Estimates for ideal, clean interfaces

- Ba2NF(0001) covered by CeO2(111): ML-predicted r²SCAN+rVV10 work per unit area to separate the interface into two free surfaces 1.25 J m⁻²
- PrH2(110) covered by TiB2(0001): ML-predicted r²SCAN+rVV10 work per unit area to separate the interface into two free surfaces 2.78 J m⁻²
- Im-3m Na(110) on Cmcm YGe(111): ML-predicted r²SCAN+rVV10 work per unit area to separate the interface into two free surfaces 0.81 J m⁻²
- SnNb2O6(100) covered by Os(10-11): ML-predicted r²SCAN+rVV10 (remark: this method failed a lab check: work of separation) work per unit area to separate the interface into two free surfaces 1.51 J m⁻²